{"compound": "MgSc₁₀O₁₆", "space_group": "R3m", "method": "ML-r2SCAN", "remark": "without LO-TO splitting", "highest optical phonon frequency at Γ [cm⁻¹]": 684}
{"compound": "NaMn₅BeAsO₁₀", "space_group": "C2/c", "method": "ML-r2SCAN+U", "remark": "without LO-TO splitting", "highest optical phonon frequency at Γ [cm⁻¹]": 823}